formula & symmetry & system & functional & result \\
\hline
La$_2$N$_2$O$_2$Si & Pnma, #62 & 300 K & ML-DFT (r2SCAN) & isotopically pure lattice thermal conductivity 3.11 W/mK \\
DyLi$_3$P$_2$ & P-3m1, #164 & temperature: 300 & ML-DFT (r2SCAN) & r2SCAN-BTE orientationally averaged lattice thermal conductivity at room temperature in the isotopically pure limit 4.2 W/mK \\
CsTeSe & Cc & at 300 K & ML-r2SCAN+rVV10 & isotopically pure lattice thermal conductivity 0.301 W/mK \\
AlIn$_2$PS$_3$ & P1, #1 & temperature: 300 & ML-r2SCAN+rVV10 & r2SCAN-BTE orientationally averaged lattice thermal conductivity at room temperature in the isotopically pure limit 7.3 W/mK \\
MgInAlF6 & P312 & at 300 K & ML-DFT (r2SCAN) & isotopically pure lattice thermal conductivity 1.42 W/mK \\
Ba$_2$Li$_2$Te$_3$ & C2/m, #12 & - & ML-r2SCAN+rVV10 & r2SCAN-BTE orientationally averaged lattice thermal conductivity at room temperature in the isotopically pure limit 1.91 W/mK \\
FeO$_3$Y & Pnma, #62 & 300 K & ML-r2SCAN+U & isotopically pure lattice thermal conductivity 5.8 W/mK \\
CaGa$_2$Mg$_2$P$_4$ & Cm, #8 & 300 K & ML-DFT (r2SCAN) & isotopically pure lattice thermal conductivity 3.14 W/mK \\